Estimates, from a fitted model

ML-estimated band gap [eV]
AlAs0.07Sb0.93 = 1.62
MgZn3Te3.2S0.8 = 2.46
BaSb2Te4 = 0.49
Ag2CaS4Si = 2.28
FeCu1.94SiAg0.06Se4 = 1.81
AgBr6Cs2Tl = 1.57
Rb2TeBr5.98Cl0.02 = 2.04
Rb2Os0.08Te0.92Br6 = 1.89
La0.8Y0.2H3 = 2.08
In0.14Ga0.86P = 2.24
Li2S4SiSr = 4.34
RbBi0.9Sb0.1Se2 = 0.86
CuGa0.24In0.76Te2 = 1.06
copper zirconate (R-3) = 2.62
SrNb2As0.25V1.75O11 = 2.21
PTe = 1.15
MgBa2CoSe4 = 1.69
I4KLaO12 = 4.28
Li2.97Ni0.03Sb = 1.35
Cr2F2S3Sn = 1.29
Te3Tl2Zr = 0.32
AlCdF6K = 7.97
AsClEu3S4 = 1.88
Y3Zn9(OH)19Br8 = 4.78